| formula | theory | remark | estimated Tauc-plot optical bandgap [eV] |
|---|---|---|---|
| amorphous Sn77Ga11W7Ge5 oxide | ML-r2SCAN with HSE06's shift | a learned potential made the glass; this method failed a lab check | 2.8 |
| glassy 87.6SiO2·8.1La2O3·4.3SrO | ML-r2SCAN with HSE06's shift | a learned potential made the glass; this method failed a lab check | 6.6 |
| glassy Hf0.74Zn0.26O0.852N0.592 | ML-r2SCAN with HSE06's shift | a learned potential made the glass; this method failed a lab check | 3.3 |
| glassy Ge41Te37Se22 | ML-r2SCAN with HSE06's shift | a learned potential made the glass; this method failed a lab check | 0.6 |
| glassy 74.7ZrO2·9.9Nb2O5·15.4HfO2 | ML-r2SCAN with HSE06's shift | a learned potential made the glass; this method failed a lab check | 4.5 |
| amorphous Sn66Ge26La8 oxide | ML-r2SCAN with HSE06's shift | a learned potential made the glass; this method failed a lab check | 2.8 |
| glassy 55.7TiO2·32HfO2·9.3ZrO2·3.1Al2O3 | ML-r2SCAN with HSE06's shift | a learned potential made the glass; this method failed a lab check | 4.2 |
| glassy 78.6Li2O·21.4ZrO2 | ML-r2SCAN with HSE06's shift | a learned potential made the glass; this method failed a lab check | 5.2 |
| glassy Al0.86La0.14O0.704N0.531 | ML-r2SCAN with HSE06's shift | a learned potential made the glass; this method failed a lab check | 4.4 |
| glassy Ga11Ge41Te48 | ML-r2SCAN with HSE06's shift | a learned potential made the glass; this method failed a lab check | 0.4 |
| Al$_{23.4}$La$_{20}$O$_{39.6}$N$_{17}$ glass | ML-r2SCAN with HSE06's shift | a learned potential made the glass; this method failed a lab check | 3.8 |
| amorphous Si65Sr17Pb12B6 oxynitride with 38% N | ML-r2SCAN with HSE06's shift | a learned potential made the glass; this method failed a lab check | 4.2 |
| melt-quenched amorphous Ti63In25Ge12 | ML-r2SCAN with HSE06's shift | a learned potential made the glass; this method failed a lab check | 2.5 |
| glassy 49.1HfO2·22.7Ta2O5·20.9SiO2·7.4ZrO2 | ML-r2SCAN with HSE06's shift | a learned potential made the glass; this method failed a lab check | 5.0 |
| amorphous Al58Fe27La15 oxide | ML-r2SCAN with HSE06's shift | a learned potential made the glass; this method failed a lab check | 4.5 |
| amorphous Se60Fe40 oxide | ML-r2SCAN with HSE06's shift | a learned potential made the glass; this method failed a lab check | 4.0 |